A fitted model's guesses:

Compound	Symmetry	Theory	C$_{44}$ [GPa]
Li$_{4}$GeO$_{4}$	P2$_{1}$/c, No. 14	ML-r2SCAN	53.6
Co$_{2}$Pt$_{9}$Zn	P4/mmm, No. 123	ML-r2SCAN	108.3
YAu$_{6}$Cu	P4/mmm, No. 123	ML-r2SCAN	22.5
C$_{6}$H$_{6}$ZnBrNO$_{3}$	P$\bar{1}$, No. 2	ML-r²SCAN+rVV10	7.8
Ta$_{3}$Be$_{12}$C$_{10}$	Pmm2, No. 25	ML-r2SCAN	185.6
YMg$_{4}$Rh$_{5}$	P4/mmm, No. 123	ML-r2SCAN	63.1
SiNiAgSb	Pmmn, No. 59	ML-r2SCAN	30.8
YNiGa5	P4/mmm	ML-r2SCAN	44.0
ZnRh2Ni2	P4/mbm	ML-r2SCAN	105.1
NdGdGa$_{6}$B$_{8}$O$_{24}$	P1, No. 1	ML-r²SCAN+rVV10	57.4
Lu$_{4}$CuNi$_{4}$Ir$_{3}$	P2$_{1}$, No. 4	ML-r2SCAN	61.4
ScGaV$_{2}$	I4/mmm, No. 139	ML-r2SCAN	73.1